formula, space group, system, method, remark, result
RbIn4Ga7S12N4, I-4, C_N, ML-HSE06 hybrid DFT, further charges may be stable, transition level ε(0/−1) measured from the VBM 1.34 eV
Cr3Ga2Fe9N8, I-42d, -, ML-r2SCAN meta-GGA, -, Drude plasma frequency 1.61 eV
Na2PtCuSn2, P2_1/c, (011) face, ML-RPBE, -, RPBE adsorption energy of CO -1.15 eV
GdCuS2, P2_1/c, "V_Cu, at the allowed chemical potentials that minimize its formation energy", ML-r2SCAN+rVV10 with HSE06 band edges, further charges may be stable, energy of defect formation with the Fermi level at the gap centre -0.19 eV
CSe, Fm-3m, "(111) face, from the bulk band edges", ML-HSE06 hybrid DFT, -, valence band maximum below the vacuum level 6.13 eV
Mo, Im-3m, single gold impurity atom, ML-r2SCAN meta-GGA, -, enthalpy of solution from the pure element 1.25 eV
amorphous 63.9SiO2·16.3B2O3·10.2Y2O3·9.5La2O3, -, -, ML-r2SCAN+rVV10, a learned potential made the glass, energy of formation from the elements -3.14 eV atom⁻¹
Bi6Po2Te4Se3, C2/m, -, ML-r2SCAN meta-GGA, -, hole mass 0.239 m0